Estimated by a model fitted to DFT

- tetragonal SrTiO3 in I4/mcm, complex of the Fe-on-Ti substitution and one Zn atom in place of a host Ti atom at nearest-neighbour separation: estimated HSE06 (remark: shallow levels aren't counted) +1/0 charge-state transition energy above the VBM 0.78 eV
- zinc-blende CdTe in F-43m, first-neighbour pair formed by Be on the Cd sublattice and substitutional Ga on the Cd site: estimated HSE06 binding energy with pair and constituents neutral 0.04 eV
- monoclinic HfO2, 1NN complex of S substituting for O with a single K interstitial: ML-estimated HSE06 (remark: shallow levels aren't counted) location of ε(+7/+5) above the valence band edge 0.73 eV
- rutile GeO2, nearest-neighbour configuration of Al on the Ge sublattice and a single Si atom replacing Ge: surrogate HSE06 binding energy at E_F = mid-gap 0 eV
- fluorite CaF2, Ta_Ca substitutional defect and Ag substituting for Ca side by side: surrogate HSE06 binding energy (positive if they attract) (Ag_Ca(-1) + Ta_Ca(+1) → Ag_Ca–Ta_Ca(0)) 0.63 eV
- α-quartz SiO2, Ga_O-N_O complex: estimated HSE06 binding energy (positive if they attract) (between neutral defects) 2.82 eV
- monoclinic ZrO2 in P21/c, 1NN complex of one F atom in place of a host O atom with the Co interstitial: ML-estimated HSE06 (remark: shallow levels aren't counted) thermodynamic +2/+1 level above the valence band 3.75 eV
- CuAu-I ordered InGaAs2 in P-4m2, C_In-H_i complex, an ordered alloy: estimated HSE06 (remark: shallow levels aren't counted) thermodynamic charge transition level (+1/0) from the valence band 0.45 eV
- alpha-Ge, Ag on Ge's site next to C on Ge's site: ML-estimated HSE06 neutral binding energy 0.6 eV
- cuprite (Cu2O), first-neighbour pair formed by Si occupying one Cu site and the Co interstitial: surrogate HSE06 fixed-charge binding energy (q = 0) 1.04 eV
- β-Ga2O3, one Cu atom in an interstitial position directly beside C on the O sublattice: ML-estimated HSE06 binding energy (positive if they attract) (C_O(-2) + Cu_i(+1) → C_O–Cu_i(-1)) 1.99 eV
- beta-Si3N4, complex of a C atom occupying a Si site and Y replacing a Si atom: estimated HSE06 binding energy at E_F = the conduction band's bottom -0.51 eV
- rock-salt MgO, P in place of one O atom beside Li at a Mg site: ML-HSE06 binding energy of the neutral pair 2.89 eV
- h-BN in P63/mmc, complex of Ca substituting for B and one La atom in place of a host B atom at nearest-neighbour separation: ML-estimated HSE06 binding energy (positive if they attract) (between neutral defects) 1.55 eV
- 4H-SiC, Li(Si) diffusing via V(Si) in the -3 charge state: ML-estimated r2SCAN rate-limiting migration barrier 3.38 eV
- wurtzite GaN in P63mc, Cd atom occupying a Ga site paired with Zn replacing a Ga atom: ML-HSE06 (remark: shallow levels aren't counted) ε(+1/0) − E_V 0.08 eV